{"compound": "InₓAl₁₋ₓAs (x = 0.875)/In₀.₈₇₅Ga₀.₁₂₅As₀.₁₂₅P₀.₈₇₅, pseudomorphic on AlAs₀.₅₆₂₅P₀.₄₃₇₅(001)", "method": "ML-HSE06 with spin–orbit coupling", "remark": "this method failed a lab check", "CBO (In₀.₈₇₅Ga₀.₁₂₅As₀.₁₂₅P₀.₈₇₅ relative to In₀.₈₇₅Al₀.₁₂₅As) [eV]": 0.26}
{"compound": "rhombohedral radium strontium vanadium oxide RaSr₂V₂O₈", "space_group": "No. 166", "system": "(011̄5) surface, from the bulk band edges", "method": "ML-HSE06", "ionisation energy [eV]": 7.59}
{"compound": "monoclinic potassium thallium rhenium oxide KTlRe₂O₈", "space_group": "No. 11", "method": "ML-r2SCAN", "electron band mass [m_e]": 4.6}
{"compound": "film of LiF(100) [Fm3̄m] on Sr₃V₂O₈(011̄2) [R3̄m]", "method": "ML-r2SCAN+rVV10 with HSE06 band edges", "VBO (LiF relative to Sr₃V₂O₈) [eV]": -2.43}
{"compound": "orthorhombic Tb₂Rh₃Mg₅ intermetallic", "space_group": "No. 36", "system": "(010) surface", "method": "ML-r2SCAN", "work function Φ [eV]": 3.31}
{"compound": "a-Y₀.₈Si₀.₂O₁.₆/InSb", "method": "ML-r2SCAN with hybrid band edges", "remark": "a learned potential made the glass; this method failed a lab check", "conduction-band offset ΔEc (Y₀.₈Si₀.₂O₁.₆ minus InSb) [eV]": 3.42}
{"compound": "orthorhombic Sc₄C₂As", "space_group": "No. 63", "system": "(110) surface", "method": "ML-r2SCAN", "specific surface energy [J/m2]": 1.47}
{"compound": "hexagonal La₆Sn₁₁Pd₁₈Rh₂ intermetallic", "space_group": "No. 189", "method": "ML-r2SCAN", "ħω_p [eV]": 2.63}
{"compound": "Ir3Sn", "space_group": "P63/mmc", "method": "ML-r2SCAN, quasi-harmonic to first order", "r2SCAN-calculated average linear thermal expansivity at T = 300 K [10⁻⁶/K]": 8.9}
{"compound": "amorphous KTeSe (atomic ratio K:Te:Se = 21:55:24)", "method": "ML-r2SCAN+rVV10", "remark": "a learned potential made the glass", "mass density [g/cm^3]": 5.05}
{"compound": "YRh on GaP(001)", "method": "ML-r2SCAN", "specific interfacial energy [J/m2]": -0.37}
{"compound": "monoclinic lanthanum scandium carbide LaSc₅C₅", "space_group": "No. 12", "method": "ML-r2SCAN", "bulk modulus K [GPa]": 112}